ML-r²SCAN predicts that IrAu4Ca [Cmmm] has a formation energy of -0.31 eV/atom.
ML-r²SCAN+rVV10 predicts that Pd2NbYSe5 [C2] has a formation energy of -0.99 eV/atom.